Learned estimates of DFT results (not first-principles results)

With ML-DFT (r2SCAN), we obtain for amorphous Fe84Hf9Zr3P4 (remark: a learned potential made the glass) a density of 8.48 g/cm³.
With ML-r2SCAN+rVV10, we obtain for amorphous 61.8SiO2-33.5MgO-4.7B2O3 (mol%) (remark: a learned potential made the glass) a density of 2.51 g/cm³.
Calculations on amorphous Ta33P35Co23Si9 with ML-DFT (r2SCAN) (remark: a learned potential made the glass) yield a density of 10.21 g/cm³.
Calculations on amorphous Si51B39Ti10 oxide with ML-r2SCAN+rVV10 (remark: a learned potential made the glass) yield a density of 2.19 g/cm³.
Calculations on amorphous 33.3Ta2O5-37.3HfO2-29.3WO3 (mol%) with ML-r2SCAN+rVV10 (remark: a learned potential made the glass) yield a density of 7.29 g/cm³.
With ML-r2SCAN+rVV10, we obtain for amorphous Mg32Si30Fe24La14 oxide (remark: a learned potential made the glass) a density of 3.94 g/cm³.
Calculations on amorphous 48.1Ga2O3-51.9TiO2 (mol%) with ML-r2SCAN+rVV10 (remark: a learned potential made the glass) yield a density of 4.68 g/cm³.
Calculations on amorphous Fe75B13Ni6Ca6 with ML-DFT (r2SCAN) (remark: a learned potential made the glass) yield a density of 6.77 g/cm³.
Calculations on amorphous N46W45S9 with ML-DFT (r2SCAN) (remark: a learned potential made the glass) yield a density of 12.37 g/cm³.
Calculations on amorphous Al47B41Hf12 with ML-DFT (r2SCAN) (remark: a learned potential made the glass) yield a density of 5.39 g/cm³.
With ML-r2SCAN+rVV10, we obtain for amorphous Ge34Sb21Te45 (remark: a learned potential made the glass) a density of 5.67 g/cm³.
Calculations on amorphous 72.6HfO2-23.6Li2O-3.8Al2O3 (mol%) with ML-r2SCAN+rVV10 (remark: a learned potential made the glass) yield a density of 7.43 g/cm³.
Calculations on amorphous Se29Nb71 with ML-r2SCAN+rVV10 (remark: a learned potential made the glass) yield a density of 7.52 g/cm³.
With ML-r2SCAN+rVV10, we obtain for amorphous Si70Mg21Ti9 oxide (remark: a learned potential made the glass) a density of 2.55 g/cm³.
Calculations on amorphous 83.5Ga2O3-16.5HfO2 (mol%) with ML-r2SCAN+rVV10 (remark: a learned potential made the glass) yield a density of 5.73 g/cm³.
With ML-r2SCAN+rVV10, we obtain for amorphous Ge37Hf33Zr15Si15 oxide (remark: a learned potential made the glass) a density of 5.64 g/cm³.
With ML-r2SCAN+rVV10, we obtain for amorphous Ga39Ge23S30Se8 (remark: a learned potential made the glass) a density of 4.36 g/cm³.
With ML-r2SCAN+rVV10, we obtain for amorphous Sb46Ge47Ta7 (remark: a learned potential made the glass) a density of 6.22 g/cm³.
Calculations on amorphous Ga24As18Se58 with ML-r2SCAN+rVV10 (remark: a learned potential made the glass) yield a density of 4.59 g/cm³.
Calculations on amorphous Si30Mg29Hf23Y18 oxide with ML-r2SCAN+rVV10 (remark: a learned potential made the glass) yield a density of 5.02 g/cm³.
Calculations on amorphous 42.9Sc2O3-57.1HfO2 (mol%) with ML-r2SCAN+rVV10 (remark: a learned potential made the glass) yield a density of 6.38 g/cm³.
With ML-r2SCAN+rVV10, we obtain for amorphous B0.6Si0.4O0.746N0.636 (remark: a learned potential made the glass) a density of 2.20 g/cm³.
With ML-r2SCAN+rVV10, we obtain for amorphous Ta43Ti37Co20 oxide (remark: a learned potential made the glass) a density of 6.17 g/cm³.
Calculations on amorphous Ge26Se35Te39 with ML-r2SCAN+rVV10 (remark: a learned potential made the glass) yield a density of 4.83 g/cm³.
With ML-DFT (r2SCAN), we obtain for amorphous Fe66Si26B8 (remark: a learned potential made the glass) a density of 6.64 g/cm³.
With ML-r2SCAN+rVV10, we obtain for amorphous Si53Lu29Y18 oxynitride with 20% N (remark: a learned potential made the glass) a density of 5.12 g/cm³.
Calculations on amorphous Zr63Fe37 oxide with ML-r2SCAN+rVV10 (remark: a learned potential made the glass) yield a density of 5.42 g/cm³.
Calculations on amorphous Sn66In21Si7Ge6 oxide with ML-r2SCAN+rVV10 (remark: a learned potential made the glass) yield a density of 6.26 g/cm³.
Calculations on amorphous Al86La8Ba6 oxide with ML-r2SCAN+rVV10 (remark: a learned potential made the glass) yield a density of 3.66 g/cm³.
With ML-r2SCAN+rVV10, we obtain for amorphous 23.5Y2O3-46.9SiO2-29.6BaO (mol%) (remark: a learned potential made the glass) a density of 4.38 g/cm³.
With ML-r2SCAN+rVV10, we obtain for amorphous Si63Ge32Nb5 oxide (remark: a learned potential made the glass) a density of 2.77 g/cm³.
With ML-r2SCAN+rVV10, we obtain for amorphous Si0.65Al0.16La0.14Ca0.05O1.096N0.47 (remark: a learned potential made the glass) a density of 3.40 g/cm³.